- NaTe3P3 in P31m, at 300 K: ML-r2SCAN meta-GGA isotopically pure lattice thermal conductivity 0.7 W/(m K)
- YAgP2S6 in P-31c: ML-r2SCAN+rVV10 estimated band gap 2.4 eV
- K₂Cd₂PoO₆ in C2/m: ML-r2SCAN meta-GGA estimated band gap 1.5 eV
- HgCdTe₂(001) [zincblende (100)] on NdOCl(001): ML-r2SCAN+rVV10 (remark: this method failed a lab check) work of separation 0.2 J/m²
- CaSr deposited on HfSiO₄, interfacial oxygen 4.5 nm⁻²: ML-r2SCAN meta-GGA (remark: a learned potential made the glass) unrelaxed work of separation 2.6 J/m²
- Li₃YAs₂ in P3̄m1, V_As center: ML-r2SCAN with HSE06 band edges (remark: further charges may be stable) transition level above valence band (+1/0) 0.5 eV
- Li₂Sn₂Cu₃Cr₁₂ in R3̄m: ML-r2SCAN meta-GGA shear modulus 59 GPa
- amorphous Al65Fe17Ni12N6 at 2.340 g/cm³: ML-r2SCAN+rVV10 (remark: a learned potential made the glass) Young's modulus 139 GPa
- ScMg₂ in Cmcm: ML-r2SCAN meta-GGA estimated band gap 0.0 eV
- Zr2Pd on AlN(000-1): ML-r2SCAN meta-GGA interface energy 1.6 J/m²
- single-layer PtTe₂/Ru(112̄0) interface: ML-r2SCAN+rVV10 with HSE06 band edges (remark: this method failed a lab check) electron barrier 1.2 eV
- In₁₇S₄Te₇₉ glass: ML-r2SCAN with HSE06's shift (remark: a learned potential made the glass; this method failed a lab check) estimated Tauc gap 0.7 eV
- KBr₂·2H₂O in Pbcn: ML-HSE06 hybrid DFT estimated band gap 5.2 eV
- Zn2La2O5 in Cmcm: ML-r2SCAN meta-GGA static dielectric constant 37
- ZnGe₂I₆ in P1̄: ML-r2SCAN+rVV10 hole mass 1.3 m_e
- Gd3Si5 on ZnSe(001): ML-r2SCAN meta-GGA interface energy -0.6 J/m²